Zn0.375Cd0.625Se/In0.1875Al0.8125As0.9375P0.0625 interface on a (001) GaAs substrate / ML-HSE06 + SOC / estimated Eg(Zn0.375Cd0.625Se): 1.55 eV
Si0.125Ge0.875/Si0.625Ge0.375 interface on a (001) Si substrate / ML-HSE06 + SOC / estimated Eg(Si0.125Ge0.875): 0.533 eV
Al0.375Ga0.625Sb/In0.25Al0.75As0.75Sb0.25 interface on a (001) InP substrate / ML-HSE06 + SOC / estimated Eg(Al0.375Ga0.625Sb): 0.89 eV
Zn0.5Cd0.5Se/In0.25Al0.75As0.375Sb0.625 interface on a (001) In0.0625Al0.9375Sb substrate / ML-HSE06 + SOC / estimated Eg(Zn0.5Cd0.5Se): 1.21 eV
ZnO/In0.25Al0.75N interface on a (0001) GaN substrate / ML-HSE06 + SOC / estimated Eg(ZnO): 2.47 eV
AlAs0.75P0.25/In0.3125Al0.6875As0.125P0.875 interface on a (110) Ge substrate / ML-HSE06 + SOC / estimated Eg(AlAs0.75P0.25): 2.00 eV
In0.1875Ga0.8125Sb/In0.75Al0.25As interface on a (001) In0.9375Ga0.0625P substrate / ML-HSE06 + SOC / estimated Eg(In0.1875Ga0.8125Sb): 0.444 eV
Al0.375Ga0.625Sb/InAs interface on a (001) GaSb substrate / ML-HSE06 + SOC / estimated Eg(Al0.375Ga0.625Sb): 1.06 eV
In0.5Ga0.5As/AlAs0.5P0.5 interface on a (001) AlSb substrate / ML-HSE06 + SOC / estimated Eg(In0.5Ga0.5As): 0.220 eV
CdTe/CdSe interface on a (001) CdTe substrate / ML-HSE06 + SOC / estimated Eg(CdTe): 1.26 eV
Al0.4375Ga0.5625As/In0.5Al0.5P interface on a (001) InP substrate / ML-HSE06 + SOC / estimated Eg(Al0.4375Ga0.5625As): 1.30 eV
Zn0.0625Cd0.9375Te/Hg0.5Cd0.5Te interface on a (001) Zn0.1875Cd0.8125Te substrate / ML-HSE06 + SOC / estimated Eg(Zn0.0625Cd0.9375Te): 1.28 eV
Si0.75Ge0.25/Si0.40625Ge0.59375 interface on a (001) Si0.75Ge0.25 substrate / ML-HSE06 + SOC / estimated Eg(Si0.75Ge0.25): 1.01 eV
In0.8125Al0.1875As0.625P0.375/In0.4375Ga0.5625As0.3125P0.6875 on ZnSe(001) / ML-HSE06 + SOC / estimated Eg(In0.8125Al0.1875As0.625P0.375): 1.14 eV
Hg0.125Zn0.75Mg0.125S/ZnS0.875Te0.125 interface on a (001) GaAs substrate / ML-HSE06 + SOC / estimated Eg(Hg0.125Zn0.75Mg0.125S): 2.57 eV
Al0.5Ga0.5P/AlP interface on a (001) Al0.3125Ga0.6875P substrate / ML-HSE06 + SOC / estimated Eg(Al0.5Ga0.5P): 2.23 eV